Estimated by a model fitted to DFT

[ML-predicted r2SCAN+rVV10] Ag(110)/Nb2C(011) interface: W_sep = 2.38 J/m^2
[ML-predicted r2SCAN+rVV10] Al-ended Ti2AlC(0001) (211 MAX type)/Pb(001) interface (remark: this method has passed no lab check, and failed one on pairs that react): W_sep = 1.16 J/m^2